| compound | functional | remark | VBO (first layer − the second layer) [eV] |
|---|---|---|---|
| InP/In0.75Al0.25As on GaSb(001) | ML-HSE06 + SOC | this method failed a lab check | -0.19 |
| GaAs$_{1-x}$Sb$_{x}$ (x = 0.5)/In$_{x}$Al$_{1-x}$As (x = 0.4375) heterostructure, strained to InP (001) | ML-HSE06 + SOC | this method failed a lab check | 0.69 |